According to ML-r²SCAN+rVV10 with HSE06 band edges, Al3Sc (111) on K-terminated KMgF3 (001) has an electron barrier of 3.74 eV.

At the ML-r²SCAN+rVV10 with HSE06 band edges level, Pt(111) on Y2Si2O7(110) (thortveitite structure) shows an electron barrier of 3.32 eV.

According to ML-r²SCAN+rVV10 with HSE06 band edges, Co(0001) on Hf-ended SrHfO3(101) (orthorhombic perovskite structure) has an electron barrier of 2.73 eV.

According to ML-r²SCAN+rVV10 with HSE06 band edges, Pd (001) on MgGa2O4 (001) has an electron barrier of 1.99 eV.

According to ML-r²SCAN+rVV10 with HSE06 band edges, La (111) on PbF2 (110) has an electron barrier of 1.65 eV.

According to ML-r²SCAN+rVV10 with HSE06 band edges, TiN (001) on CaMoO4 (112) has an electron barrier of 0.34 eV.

According to ML-r²SCAN+rVV10 with HSE06 band edges, La (001) on LaPO4 (001) has an electron barrier of 1.94 eV.

According to ML-r²SCAN+rVV10 with HSE06 band edges, Au(001) on MgTiO3(10−14) (ilmenite structure) has an electron barrier of 1.67 eV.

According to ML-r²SCAN+rVV10 with HSE06 band edges, Cu3Au(111) on In2O3(0001) (corundum structure) has an electron barrier of -0.02 eV.

At the ML-r²SCAN+rVV10 with HSE06 band edges level, TiN (001) on ZnAl2O4 (001) shows an electron barrier of 1.35 eV.

According to ML-r²SCAN+rVV10 with HSE06 band edges, Pd (001) on KCl (001) has an electron barrier of 2.82 eV.

At the ML-r²SCAN+rVV10 with HSE06 band edges level, Cu (111) on Hf-terminated SrHfO3 (101) shows an electron barrier of 2.67 eV.